{"formula": "MoGaPd4", "sg": "P6322, hexagonal", "xc": "ML-r²SCAN", "energy of the lowest-lying plasmon [eV]": 11.8}
{"formula": "Sc2CuF2", "sg": "I4/mmm, tetragonal", "xc": "ML-r²SCAN", "energy of the lowest-lying plasmon [eV]": 4.0}
{"formula": "Hf5NbCoGeRu5", "sg": "P4/mmm", "xc": "ML-r²SCAN", "energy of the lowest-lying plasmon [eV]": 15.5}
{"formula": "Ba3Sr3ZnBi3Pt5", "sg": "P-6m2, hexagonal", "xc": "ML-r2SCAN+rVV10", "energy of the lowest-lying plasmon [eV]": 10.2}
{"formula": "Hf4NiAs2", "sg": "I-42d, tetragonal", "xc": "ML-r2SCAN+rVV10", "energy of the lowest-lying plasmon [eV]": 18.9}
{"formula": "ScIn12Ir9Ru3", "sg": "F-43m, cubic", "xc": "ML-r²SCAN", "energy of the lowest-lying plasmon [eV]": 14.1}
{"formula": "Rh5Al4Si", "sg": "P4/mmm, tetragonal", "xc": "ML-r²SCAN", "energy of the lowest-lying plasmon [eV]": 21.2}
{"formula": "Ni2PdFeGe2", "sg": "P4mm", "xc": "ML-r²SCAN", "energy of the lowest-lying plasmon [eV]": 18.0}
{"formula": "Ag5AlZn4", "sg": "P4/mmm", "xc": "ML-r²SCAN", "energy of the lowest-lying plasmon [eV]": 9.7}
{"formula": "Sr2Ca2Au3", "sg": "R-3m, rhombohedral", "xc": "ML-r²SCAN", "energy of the lowest-lying plasmon [eV]": 8.0}
{"formula": "Ta8Ga3CoOs4", "sg": "Fm-3m", "xc": "ML-r²SCAN", "energy of the lowest-lying plasmon [eV]": 21.0}
{"formula": "ScNiGa2", "sg": "Cmcm, orthorhombic", "xc": "ML-r²SCAN", "energy of the lowest-lying plasmon [eV]": 15.0}
{"formula": "Sr2MnCuN", "sg": "P4/mmm, tetragonal", "xc": "ML-r²SCAN", "energy of the lowest-lying plasmon [eV]": 9.2}
{"formula": "Ba2AgAu3In4", "sg": "P-4m2, tetragonal", "xc": "ML-r²SCAN", "energy of the lowest-lying plasmon [eV]": 9.6}
{"formula": "Ca2Zn4CuPd3", "sg": "R3, rhombohedral", "xc": "ML-r²SCAN", "energy of the lowest-lying plasmon [eV]": 10.4}
{"formula": "La8Bi3", "sg": "C2/m, monoclinic", "xc": "ML-r2SCAN+rVV10", "energy of the lowest-lying plasmon [eV]": 11.5}
{"formula": "MgPd5Cu2", "sg": "I4/mmm, tetragonal", "xc": "ML-r²SCAN", "energy of the lowest-lying plasmon [eV]": 9.7}
{"formula": "Mg4Ga4Ni6Ag2Ir3Pt", "sg": "Cmm2, orthorhombic", "xc": "ML-r²SCAN", "energy of the lowest-lying plasmon [eV]": 15.5}
{"formula": "Y2Pd4GeSi3", "sg": "P-4m2, tetragonal", "xc": "ML-r²SCAN", "energy of the lowest-lying plasmon [eV]": 16.3}
{"formula": "HfIrZn", "sg": "P-62m, hexagonal", "xc": "ML-r²SCAN", "energy of the lowest-lying plasmon [eV]": 15.7}
{"formula": "Ac3ZrTiMn4Sn9", "sg": "P63mc", "xc": "ML-r²SCAN", "energy of the lowest-lying plasmon [eV]": 13.6}
{"formula": "Y4V6Cr3Ge2B6", "sg": "P3m1", "xc": "ML-r²SCAN", "energy of the lowest-lying plasmon [eV]": 17.8}
{"formula": "BaCa2Zn", "sg": "Immm, orthorhombic", "xc": "ML-r²SCAN", "energy of the lowest-lying plasmon [eV]": 8.6}
{"formula": "VAu3", "sg": "P4/mmm, tetragonal", "xc": "ML-r²SCAN", "energy of the lowest-lying plasmon [eV]": 12.3}